Machine-learning estimates, not calculations

Formula & Space group & System & Functional & Remark & Result \\
\hline
AlN & - & manganese-for-aluminum substitution next to a zirconium-for-aluminum substitution (MnAl–ZrAl) & ML-HSE06 & shallow levels aren't counted & charge-state transition level (2+/+) referenced to the VBM 0.77 eV \\
C & Fd-3m, #227 & zinc hopping between interstitial positions, diamond-cubic, neutral & ML-estimated r²SCAN & - & migration barrier 2.17 eV \\